ML estimates for materials that may not exist (not simulated directly):

We ran ML-r2SCAN+rVV10 on amorphous Ge29Sb31Sn15Se25 (remark: a learned potential made the glass) and found that its Young's modulus (Y) is 37 GPa.
When a-In₃₀S₁₅Se₄₃Te₁₂ is calculated with ML-r2SCAN+rVV10 (remark: a learned potential made the glass), the Young's modulus (Y) is 29 GPa.
We ran ML-r2SCAN+rVV10 on a-Se₄₁Si₃₂Sr₂₇ (remark: a learned potential made the glass) and found that its Young's modulus (Y) is 33 GPa.
When a-La₀.₄₉Hf₀.₂Nb₀.₁₇Bi₀.₁₄O₁.₇₇ is calculated with ML-r2SCAN+rVV10 (remark: a learned potential made the glass), the Young's modulus (Y) is 83 GPa.
When a-As₂₃Ge₂₄Si₁₁Te₄₂ is calculated with ML-r2SCAN+rVV10 (remark: a learned potential made the glass), the Young's modulus (Y) is 26 GPa.
When a-Si₀.₅₅Ti₀.₁₇Al₀.₁₇Zn₀.₁₁O₁.₈₀₅ is calculated with ML-r2SCAN+rVV10 (remark: a learned potential made the glass), the Young's modulus (Y) is 74 GPa.
When a-N₃₁Zr₆₉ is calculated with ML-r2SCAN meta-GGA (remark: a learned potential made the glass; the modulus is about 15% above a fully relaxed glass's), the Young's modulus (Y) is 143 GPa.
When amorphous Lu44B40Fe8Nb8 is calculated with ML-r2SCAN meta-GGA (remark: a learned potential made the glass; the modulus is about 15% above a fully relaxed glass's), the Young's modulus (Y) is 101 GPa.
We ran ML-r2SCAN+rVV10 on amorphous Ge40S37Te23 (remark: a learned potential made the glass) and found that its Young's modulus (Y) is 24 GPa.
When a-Ta₀.₅₃La₀.₂₄Ti₀.₂₃O₂.₁₄₅ is calculated with ML-r2SCAN+rVV10 (remark: a learned potential made the glass), the Young's modulus (Y) is 92 GPa.
We ran ML-r2SCAN+rVV10 on amorphous As₁₅Ga₈₅ alloy (remark: a learned potential made the glass) and found that its Young's modulus (Y) is 68 GPa.
When amorphous Zn41Si34W19Sn6 oxide is calculated with ML-r2SCAN+rVV10 (remark: a learned potential made the glass), the Young's modulus (Y) is 63 GPa.
We ran ML-r2SCAN+rVV10 on a-Ge₂₂In₅S₇₃ (remark: a learned potential made the glass) and found that its Young's modulus (Y) is 14 GPa.
When a-Si₀.₃₂B₀.₂₂C₀.₃₂N₀.₁₄ (2.426 g/cc) is calculated with ML-r2SCAN+rVV10 (remark: a learned potential made the glass), the Young's modulus (Y) is 214 GPa.
When a-Al₀.₅₅La₀.₂₃Mg₀.₂₂OxNy (N/(N+O) = 0.18) is calculated with ML-r2SCAN+rVV10 (remark: a learned potential made the glass), the Young's modulus (Y) is 118 GPa.
We ran ML-r2SCAN+rVV10 on a-Ga₀.₉₄Lu₀.₀₆O₁.₅ (remark: a learned potential made the glass) and found that its Young's modulus (Y) is 116 GPa.